## BiCdSbTe [P6<sub>3</sub>mc, No. 186]
ML-r²SCAN results
compression modulus: 38.6 GPa

## glassy Ti<sub>0.88</sub>Zr<sub>0.08</sub>Ta<sub>0.04</sub>O<sub>2.02</sub>
ML-r2SCAN with HSE06's shift results
remark: a learned potential made the glass; this method failed a lab check
predicted Tauc gap: 4.03 eV

## amorphous Lu2O3 on InSb
ML-r2SCAN with hybrid band edges results
remark: a learned potential made the glass; this method failed a lab check
electron tunneling barrier: 2.98 eV

## Sr<sub>2</sub>IrIn<sub>6</sub> [P-3m1, No. 164]
ML-r²SCAN results
predicted band gap: 0.00 eV

## CaAg<sub>2</sub>GaAl [Imm2, No. 44]
ML-r²SCAN results
predicted band gap: 0.00 eV

## Nb<sub>2</sub>CuS<sub>4</sub> (2L)
ML-r2SCAN+rVV10 results
remark: this method failed a lab check
separation energy per unit area: 0.404 J/m^2

## Sn(AsO<sub>4</sub>)F [C2/m, No. 12], F_O–O_F double antisite, charge: 0
ML-r²SCAN results
swap energy ΔE<sub>swap</sub> for two nearby atoms: 1.79 eV

## MgS<sub>0.25</sub>Se<sub>0.6875</sub>Te<sub>0.0625</sub>/InP heterojunction, coherently strained to (110)-oriented GaAs
ML-HSE06+SOC results
remark: this method failed a lab check
conduction-band offset (InP minus MgS<sub>0.25</sub>Se<sub>0.6875</sub>Te<sub>0.0625</sub>): -0.50 eV

## CuAsO<sub>3</sub> [R-3, No. 148]
ML-r²SCAN results
optical dielectric constant calculated with r2SCAN: 7.22

## Ag<sub>2</sub>ZnF<sub>5</sub> [Cmcm, No. 63]
ML-r²SCAN results
remark: without LO-TO splitting
maximum zone-center phonon frequency (no LO-TO splitting): 453 1/cm

## amorphous Si40Sr30Al30 oxide
an ML model of a learned potential results
volumetric mass density: 3.16 g/cm^3

## SrNi3Be2 [P6/mmm], (11-21) surface
ML-r²SCAN results
work function: 3.39 eV

## glassy Si<sub>0.54</sub>Ti<sub>0.46</sub>O<sub>2</sub>
ML-HSE results
remark: a learned potential made the glass
predicted band gap including tail states: 4.52 eV

## Er<sub>3</sub>Si<sub>5</sub>/AlAs (001)
ML-r2SCAN with HSE06 band edges results
remark: this method failed a lab check; 4f levels left out
Schottky barrier Φ<sub>n</sub>: 0.58 eV

## RbTaBr6 [R-3], (11-20) surface
ML-RPBE results
E<sub>ads</sub>(N) from RPBE: 2.59 eV

## a-HfO<sub>2</sub> with an Os<sub>3</sub>Sn overlayer
ML-r²SCAN results
remark: a learned potential made the glass; this method failed a lab check
effective workfunction Φ<sub>eff</sub>: 4.41 eV

## AuZn/SiGe (110)
ML-r2SCAN with HSE06 band edges results
remark: this method failed a lab check
Schottky barrier Φ<sub>n</sub>: 0.88 eV

## Mg<sub>2</sub>Sn<sub>2</sub>AsP<sub>3</sub> [C2, No. 5]
ML-r2SCAN+rVV10 results
m<sub>h</sub>: 0.53 m_0

## trigonal SrSb<sub>2</sub>O<sub>6</sub> (11-20)/cubic HfN (100)
ML-r2SCAN+rVV10 results
remark: this method failed a lab check
work of separation per unit area: 3.71 J/m^2

## Zr<sub>4</sub>TiZn<sub>5</sub> [P4/mmm, No. 123]
ML-r²SCAN results
Drude plasma energy ħΩ_p: 1.81 eV

## glassy Hf<sub>0.65</sub>Al<sub>0.35</sub>O<sub>1.825</sub>
ML-r2SCAN with HSE06's shift results
remark: a learned potential made the glass; this method failed a lab check
predicted Tauc gap: 5.64 eV

## Cu3Au(111) on YF3(111) (β-YF3 structure)
ML-r2SCAN+rVV10 with HSE06 band edges results
Schottky barrier Φ<sub>n</sub>: 4.40 eV

## orthorhombic dinickel germanide, Ge_Ni–Ni_Ge double antisite, charge: 0
ML-r²SCAN results
swap energy ΔE<sub>swap</sub> for two nearby atoms: 2.18 eV

## glassy Ag<sub>19</sub>Ge<sub>27</sub>Se<sub>21</sub>Te<sub>33</sub>
ML-r2SCAN+rVV10 results
remark: a learned potential made the glass
volumetric mass density: 5.92 g/cm^3

## KBeMnSe3 [Cmcm]
ML-r²SCAN results
modulus of elasticity in shear: 15.8 GPa

## glassy La<sub>0.42</sub>Al<sub>0.27</sub>Si<sub>0.19</sub>Sr<sub>0.12</sub>O<sub>1.535</sub>
ML-r2SCAN with HSE06's shift results
remark: a learned potential made the glass; this method failed a lab check
predicted Tauc gap: 5.79 eV

## P4/nmm BiOCl(001) on F-43m InP(100), fit 2
ML-r2SCAN+rVV10 with HSE06 band edges results
valence-band offset (BiOCl minus InP): -3.12 eV

## Cs<sub>2</sub>YReN<sub>4</sub> [Pmn2<sub>1</sub>, No. 31], point defect v<sub>N</sub>, under the most favorable growth conditions for the defect
ML-r2SCAN with HSE06 band edges results
remark: further charges may be stable
formation energy (E<sub>F</sub> = E<sub>g</sub>/2): 0.76 eV

## Rb<sub>4</sub>Au<sub>3</sub>Cl [Im-3m, No. 229]
ML-r²SCAN results
electron band mass: 0.31 m_0

## MgAg4As2 [R-3m]
ML-r²SCAN results
formation energy: -0.09 eV per atom

## GdNp<sub>3</sub>O<sub>8</sub> [Pm-3m, No. 221]
ML-HSE results
predicted band gap: 1.95 eV

## SnSe<sub>2</sub> monolayer/Ti (10-11)
ML-r2SCAN+rVV10 with HSE06 band edges results
remark: this method failed a lab check
Schottky barrier Φ<sub>n</sub>: 0.39 eV